Estimates for ideal, clean interfaces

Calculations on Pmmn RuB2(100) on Cmcm YSi(001) with surrogate r²SCAN+rVV10 yield a work of separation W_sep of 2.5 J/m2. Calculations on rhombohedral PdCoO2(0001) on cubic SnF3(111) with surrogate r²SCAN+rVV10 (remark: this method failed a lab check: work of separation) yield a work of separation W_sep of 1.6 J/m2.